Properties predicted by machine learning for possibly hypothetical materials (not first-principles results).

formula	method	remark	EWF [eV]
AlOs on amorphous Al2O3	ML-r²SCAN	a learned potential made the glass; this method failed a lab check	3.9
crystalline Rh on amorphous ZrO2 with 4.5 O/nm² between them	ML-r²SCAN	a learned potential made the glass; this method failed a lab check	5.5
largely disordered TiTl electrode on a-HfO2	ML-r²SCAN	a learned potential made the glass; this method failed a lab check	3.7
Pt3Re electrode on a-HfO2	ML-r²SCAN	a learned potential made the glass; this method failed a lab check	4.8
Ca3Sc electrode on a-SiO2	ML-r²SCAN	a learned potential made the glass; this method failed a lab check	3.0
largely disordered AlPb electrode on a-HfO2	ML-r²SCAN	a learned potential made the glass; this method failed a lab check	3.6
largely disordered YBa electrode on a-HfO2	ML-r²SCAN	a learned potential made the glass; this method failed a lab check	3.3
AuCo electrode on a-HfO2, with 2 interfacial O atoms per nm²	ML-r²SCAN	a learned potential made the glass; this method failed a lab check	5.2